Estimated by a model fitted to DFT

Q: What does ML-r2SCAN+rVV10 give for P$\bar{6}$m2 WC (10$\bar{1}$0) on a P6/mmm YSi$_2$ (11$\bar{2}$0) substrate?
A: The work of separation is 2.65 J/m2.